## Cu2FeAlO4 (Pmn21, #31)
ML-r²SCAN+U results
remark: without LO-TO splitting
highest zone-center phonon: 775 cm⁻¹

## Hg2RhNbO6 (Fm-3m, #225)
ML-DFT-r2SCAN results
remark: without LO-TO splitting
highest zone-center phonon: 784 cm⁻¹

## C6H4ClN3O4 (P21)
ML-r²SCAN+rVV10 results
remark: without LO-TO splitting
highest zone-center phonon: 3079 cm⁻¹

## LiInSe2 (Pna21)
ML-DFT-r2SCAN results
remark: without LO-TO splitting
highest zone-center phonon: 349 cm⁻¹

## SrMgGe (P4/nmm)
ML-DFT-r2SCAN results
remark: without LO-TO splitting
highest zone-center phonon: 270 cm⁻¹

## TiMgF6 (R-3, #148)
ML-DFT-r2SCAN results
remark: without LO-TO splitting
highest zone-center phonon: 658 cm⁻¹

## SrLu4HgO8 (Cmcm)
ML-PBE0 results
remark: without LO-TO splitting
highest zone-center phonon: 648 cm⁻¹

## LiNbF6 (lithium hexafluoroniobate) (P31, #144)
ML-DFT-r2SCAN results
remark: without LO-TO splitting
highest zone-center phonon: 719 cm⁻¹

## SrBeP2O7 (P21/c, #14)
ML-DFT-r2SCAN results
remark: without LO-TO splitting
highest zone-center phonon: 1264 cm⁻¹

## Pt2Re3 (P-3m1, #164)
ML-DFT-r2SCAN results
remark: without LO-TO splitting
highest zone-center phonon: 207 cm⁻¹

## LiSb3F10 (P63, #173)
ML-DFT-r2SCAN results
remark: without LO-TO splitting
highest zone-center phonon: 629 cm⁻¹

## In4SiC3O14 (P63cm, #185)
ML-r²SCANh results
remark: without LO-TO splitting
highest zone-center phonon: 1548 cm⁻¹

## SnGe (F-43m, #216)
ML-DFT-r2SCAN results
remark: without LO-TO splitting
highest zone-center phonon: 234 cm⁻¹

## Y2RhO2 (I4/mmm)
ML-DFT-r2SCAN results
remark: without LO-TO splitting
highest zone-center phonon: 520 cm⁻¹

## Cs2U3(HPO3)4(PO4)2 (C2/m, #12)
ML-r²SCAN+U results
remark: without LO-TO splitting
highest zone-center phonon: 2470 cm⁻¹

## K2Ge2Si2O7 (P-421m, #113)
ML-DFT-r2SCAN results
remark: without LO-TO splitting
highest zone-center phonon: 1069 cm⁻¹

## NaTl6In7S14 (R-3, #148)
ML-r²SCAN+rVV10 results
remark: without LO-TO splitting
highest zone-center phonon: 299 cm⁻¹

## NaLi3Mn2PbS6 (Pccm, #49)
ML-DFT-r2SCAN results
remark: without LO-TO splitting
highest zone-center phonon: 399 cm⁻¹

## Ca3PCl3 (I4132, #214)
ML-r²SCAN+rVV10 results
remark: without LO-TO splitting
highest zone-center phonon: 314 cm⁻¹

## C2H6N3O4PS (Cc, #9)
ML-DFT-HSE06 results
remark: without LO-TO splitting
highest zone-center phonon: 3624 cm⁻¹

## Ag4P2S7 (C2/c, #15)
ML-r²SCAN+rVV10 results
remark: without LO-TO splitting
highest zone-center phonon: 591 cm⁻¹

## SrZn4 (C2/m, #12)
ML-DFT-r2SCAN results
remark: without LO-TO splitting
highest zone-center phonon: 193 cm⁻¹

## GdOI (Pba2, #32)
ML-r²SCAN+rVV10 results
remark: without LO-TO splitting
highest zone-center phonon: 512 cm⁻¹

## CaAs2O6 (P-31m)
ML-DFT-r2SCAN results
remark: without LO-TO splitting
highest zone-center phonon: 743 cm⁻¹